According to ML-HSE, VTl3Br6 [P21/c] has an estimated band gap of 2.05 eV. At the ML-r²SCAN+rVV10 level, a Cs2S(100)/Ba3W2O7(001) (I4/mmm) stack (remark: this method failed a lab check) shows a work of separation of 0.44 J/m². At the ML-r²SCAN+rVV10 with HSE06 band edges level, Pbam Bi2Al4O9(010) on Fd-3m Si(110), fit 2 shows a valence offset (film less substrate) of -2.48 eV. According to ML-r²SCAN+rVV10 with HSE06 band edges, the Y2BiO2(001)/Ba2CaWO6(110) interface (remark: this method failed a lab check) has an electron barrier of 0.17 eV. At the ML-HSE06 + spin-orbit coupling level, the GaSb/CdSe heterojunction, pseudomorphic on GaSb(001) (remark: this method failed a lab check) shows a hole barrier from the first layer into the second of 1.42 eV. According to ML-r²SCAN, the Ni2B/β-Ga2O3(001) contact has an interface energy of 1.86 J/m². At the ML-r²SCAN level, the Zr2Si/diamond(110) contact shows an interface energy of 3.61 J/m². At the ML-r²SCAN level, melt-quenched amorphous Ge–Si–Te (29 at.% Ge, 17 at.% Si and 54 at.% Te) (remark: a learned potential made the glass) shows a static dielectric constant of 18.4. At the ML-r²SCAN level, the (01-15) Pr2NdAl6Ge6 surface [R-3m] shows an adsorption energy of H2O by r2SCAN of -0.90 eV. According to ML-r²SCAN+rVV10, a bilayer of AlGeTe3 (remark: this method failed a lab check) has a work of separation of 0.249 J/m². According to ML-r²SCAN, MnScInS3 [P222] has an estimated band gap of 1.02 eV. According to ML-HSE, Cu6As4S9 [P1] has an estimated band gap of 1.01 eV. At the ML-r²SCAN with HSE06's shift level, amorphous In83Ni11Zr6 oxide (remark: a learned potential made the glass; this method failed a lab check) shows an estimated Tauc gap of 2.23 eV. According to ML-r²SCAN+rVV10 with HSE06 band edges, R-3m Ba2PCl(0001) on P3121 Te(10-10) has a valence offset (film less substrate) of -0.01 eV. According to ML-r²SCAN, the (010) K2U2O7 surface [P21/c] (from the bulk band edges) has an ionization potential of 4.51 eV. According to ML-HSE, W on Si's site in SiC [P63mc] (remark: further charges may be stable) has a transition level above valence band (+1/0) of 1.53 eV. At the ML-r²SCAN with hybrid band edges level, a Ge channel with an amorphous Ca0.9Hf0.1O1.1 dielectric (remark: a learned potential made the glass; this method failed a lab check) shows an electron barrier of 2.18 eV. According to ML-r²SCAN+U and HSE06, MnSc2F8 [P21] has a static dielectric constant of 8.6. According to ML-r²SCAN with HSE06 band edges, a Ba dopant on a Na site (BaNa) in NaGaGeAs2 [R3m] (at the chemical potential limit most favorable to the defect) (remark: further charges may be stable) has a formation energy with Fermi level in mid gap of 1.02 eV. According to ML-r²SCAN+U, CaMnS(HfS4) [C2/c] (at T = 300 K) has an isotopically pure lattice thermal conductivity of 1.48 W/(m K). According to ML-r²SCAN on a learned potential's paths, V_O migration in Ba4TiO6 [R-3c] (ion charge: -2, path: the easiest) has a migration barrier of 0.54 eV. At the ML-r²SCAN+rVV10 with HSE06 band edges level, monolayer PbI2 on In(101) (remark: this method failed a lab check) shows an electron barrier of -0.26 eV. According to ML-r²SCAN, amorphous Hf91Y9 oxynitride with 40% N (remark: a learned potential made the glass) has a static dielectric constant of 23.6. According to ML-vdW-DF-cx, Rh4Bi5 [I4/mmm] has an estimated band gap of 0.00 eV.